## ScTi3 (space group P6_3/mmc)
ML-DFT-r2SCAN results
width of the hyperbolic region: 0.000 eV

## Ag2NiY3 (space group P4/mmm)
ML-DFT-r2SCAN results
width of the hyperbolic region: 0.000 eV

## Fe2Co2H (space group I4/mmm)
ML-DFT-r2SCAN results
width of the hyperbolic region: 0.000 eV

## Rh6SeYb5 (space group Cmmm)
ML-DFT-r2SCAN results
width of the hyperbolic region: 0.000 eV